ML estimates for known or invented materials (not simulated directly):

At the ML-r2SCAN+rVV10 level, Au(110) on CoAl<sub>2</sub>O<sub>4</sub>(111) (remark: this method failed a lab check) shows a work per unit area to separate the interface into two free surfaces of 1.23 J/m^2. According to ML-PBEsol, a NbN(20-21) slab (P-6m2) has a γ<sub>surf</sub> of 3.14 J/m^2.